Estimated by a model fitted to DFT

{"compound": "4H-silicon carbide", "space_group": "#186", "system": "O–Zn complex (O(Si)–Zn(C))", "method": "ML-predicted HSE06 hybrid DFT", "binding energy (positive if they attract) (O_Si(+1) + Zn_C(0) → O_Si–Zn_C(+1)) [eV]": 3.39}
{"compound": "rhombohedral lanthanum aluminate", "space_group": "#167", "system": "Re–vacancy complex (Re(La)–Vac(Al))", "method": "ML-predicted HSE06 hybrid DFT", "binding energy (positive if they attract) (Re_La(+3) + v_Al(-3) → Re_La–v_Al(0)) [eV]": 1.93}
{"compound": "baddeleyite-type hafnium oxide", "system": "O–Co complex (O(Hf)–Coᵢ)", "method": "surrogate HSE06 hybrid DFT", "binding energy (positive if they attract) (O_Hf(+1) + Co_i(+2) → O_Hf–Co_i(+3)) [eV]": 1.24}
{"compound": "zinc-blende GaAs", "space_group": "F-43m", "system": "C on Ga's site next to P on Ga's site", "method": "ML-estimated HSE06 hybrid DFT", "remark": "shallow levels aren't counted", "transition level above valence band (+3/+2) [eV]": 0.39}
{"compound": "hafnon (hafnium silicate)", "system": "Mn–N complex (Mn(Hf)–N(O))", "method": "ML-estimated HSE06 hybrid DFT", "binding energy (positive if they attract) (Mn_Hf(-1) + N_O(-1) → Mn_Hf–N_O(-2)) [eV]": 0.11}
{"compound": "monoclinic zirconia", "system": "Ga–W complex (Ga(Zr)–W(Zr))", "method": "ML-HSE06 hybrid DFT", "remark": "shallow levels aren't counted", "transition level above valence band (+3/+2) [eV]": 0.17}
{"compound": "ceria (CeO₂)", "system": "N–C complex (N(O)–Cᵢ)", "method": "ML-estimated HSE06 hybrid DFT", "remark": "shallow levels aren't counted", "transition level above valence band (+3/+1) [eV]": 2.55}
{"compound": "anatase (titanium dioxide)", "system": "vacancy–Cr complex (Vac(Ti)–Crᵢ)", "method": "ML-HSE06 hybrid DFT", "binding energy (positive if they attract) (Fermi level at mid-gap) [eV]": 3.4}
{"compound": "BN", "space_group": "F-43m", "system": "Cu on B's site next to Sb on B's site", "method": "ML-HSE06 hybrid DFT", "binding energy (positive if they attract) (Fermi level at mid-gap) [eV]": 2.65}
{"compound": "SrTiO3", "space_group": "I4/mcm", "system": "P migration by the vacancy mechanism, tetragonal, on O's site, paired with a vacancy of O, charge -1", "method": "ML-HSE06 hybrid DFT", "migration barrier [eV]": 2.44}
{"compound": "cubic boron arsenide", "system": "C–Te complex (C(As)–Te(As))", "method": "surrogate HSE06 hybrid DFT", "binding energy (positive if they attract) (C_As(-1) + Te_As(+1) → C_As–Te_As(0)) [eV]": 0.57}
{"compound": "β-Ga2O3", "space_group": "C2/m", "system": "S on O's site next to interstitial F", "method": "surrogate HSE06 hybrid DFT", "binding energy (positive if they attract) (between neutral defects) [eV]": 0.83}